Values estimated by a neural network for materials that may not exist (not calculations).

We ran ML-r²SCAN+rVV10 on the (131) face of BaSeS2 (C2/c, #15) and found that its surface energy γ is 0.42 J m-2.
We ran ML-HSE06 + SOC on the GaAs0.75Sb0.25/In0.4375Al0.1875Ga0.375As interface on GaAs(001) (remark: this method failed a lab check) and found that its Ev(first layer) - Ev(second layer) is 0.33 eV.
When Sc16CrSi7O32 (Cm) is calculated with ML-r²SCAN+U, the predicted electronic band gap is 1.19 eV.
We ran ML-hybrid DFT (HSE06) on RbSc(SO4)2 (P-3m1) and found that its high-frequency relative permittivity is 2.38.
When amorphous Y39Al39Sc22 oxide is calculated with ML-r²SCAN+rVV10 (remark: a learned potential made the glass), the elastic modulus is 125 GPa.
When interstitial P in In3AlP4 (P-43m) is calculated with ML-r²SCAN with HSE06 band edges (remark: further charges may be stable), the (+1/0) thermodynamic transition level above the valence band edge is 1.10 eV.
When Sr2DyAu4Sn3 (P2/m, #10) is calculated with ML-DFT (r2SCAN), the compression modulus is 67 GPa.
We ran ML-HSE06 + SOC on the Ge0.875Sn0.125/Si0.0625Ge0.9375 interface on Si(001) (remark: this method failed a lab check) and found that its Ec(second layer) - Ec(first layer) is 0.11 eV.
We ran ML-PBEsol+U on CuReO4 (I-4, #82) (remark: without LO-TO splitting) and found that its highest-frequency Γ mode without LO–TO splitting is 979 cm⁻¹.
When La2Ni4AlSi (P-3m1) is calculated with ML-DFT (r2SCAN), the modulus of rigidity is 34.6 GPa.
We ran an ML model of a dielectric-dependent hybrid + SOC on the β-Al0.25In0.5Ga1.25O3/β-AlIn0.5Ga0.5O3 interface on β-In2O3(010) (remark: this method failed a lab check) and found that its Ec(second layer) - Ec(first layer) is 0.30 eV.
We ran ML-r²SCAN+U on a neutral vacancy on the tin sublattice (V_Sn) in MgFeSn2O6 (P1, #1) (Sn-rich conditions) and found that its defect formation energy is 3.92 eV.
We ran ML-r²SCAN+rVV10 on amorphous Zn37P33Si30 oxide (remark: a learned potential made the glass) and found that its elastic modulus is 58 GPa.
We ran ML-DFT (r2SCAN) on SrZn2F6 (P-31m, #162) and found that its effective mass of holes is 9.2 m₀.
We ran ML-r²SCAN+U on the (112) face of Cr3Nb2WO12 (I41md, #109) (from the bulk band edges) and found that its valence band maximum below the vacuum level is 6.10 eV.
When LuNdSn2O7 (P21/c, #14) is calculated with ML-hybrid DFT (HSE06) (remark: 4f levels left out), the predicted electronic band gap is 4.16 eV.
When the In0.5Ga0.5P/Ge0.96875Sn0.03125 interface on GaAs(001) is calculated with ML-HSE06 + SOC (remark: this method failed a lab check), the Ev(first layer) - Ev(second layer) is -1.06 eV.
When the Os(0001)/ML PtTe2 contact is calculated with ML-r²SCAN+rVV10 with HSE06 band edges (remark: this method failed a lab check), the Schottky barrier height for electrons is 1.02 eV.
We ran ML-HSE06 + SOC on the Al0.1875Ga0.8125N/In0.1875Al0.125Ga0.6875N interface on GaN(0001) (remark: this method failed a lab check) and found that its Ec(second layer) - Ec(first layer) is -0.59 eV.
When C2H6N3O4PS (Cc) (at 300 K) is calculated with ML-r²SCAN+rVV10, the phonon thermal conductivity of the isotopically pure crystal is 1.77 W m⁻¹ K⁻¹.
We ran an ML model of a learned potential on SiO2-Sc2O3-Al2O3 glass (molar ratio 75.8:16.8:7.5) and found that its mass density is 2.60 g cm⁻³.
When the (10-17) face of Te2Sr3 (R-3c, #167) is calculated with ML-DFT (r2SCAN), the surface energy γ is 0.39 J m-2.
When a carbon self-interstitial (C_i) in C13H11Cl2NO4 (P-1, #2) (at the chemical potential limit most favorable to the defect) is calculated with ML-r²SCAN with HSE06 band edges (remark: further charges may be stable), the energy of defect formation with the Fermi level at the gap centre is 2.93 eV.
We ran ML-QSGW on IrSi3P2 (R-3m) and found that its predicted electronic band gap is 1.05 eV.
When Al on Zr's site in ZrS2 (R-3m) (in the growth that favours it most) is calculated with ML-r²SCAN+rVV10 with HSE06 band edges (remark: further charges may be stable), the energy of defect formation with the Fermi level at the gap centre is 1.12 eV.
We ran ML-DFT (r2SCAN) on MgGa8AgSnPd (Cmc21) and found that its Drude plasma frequency is 4.96 eV.
When Na4ZnCdB4O10 (I-4m2, #119) is calculated with ML-DFT (r2SCAN), the modulus of rigidity is 25.4 GPa.
We ran ML-r²SCAN+U on a neutral vacancy on the oxygen sublattice (v_O) in Ca12V7WO32 (P1, #1) (O-rich conditions) and found that its defect formation energy is 4.43 eV.
When orthorhombic Sb2S3(100) on an orthorhombic Sc2S3(001) substrate is calculated with ML-r²SCAN+rVV10 with HSE06 band edges, the Ev(film) - Ev(substrate) is -0.13 eV.
We ran ML-DFT (r2SCAN) on Y3Pt2Pd3 (Cmcm, #63) and found that its compression modulus is 116 GPa.
We ran ML-hybrid DFT (HSE06) on RbBiSeS (R3m, #160) and found that its high-frequency relative permittivity is 7.48.
We ran ML-r²SCAN+rVV10 on trigonal Zr5Te6(11-20) deposited on hexagonal Tb(10-10) (remark: this method failed a lab check) and found that its work of separation W_sep is 2.11 J m-2.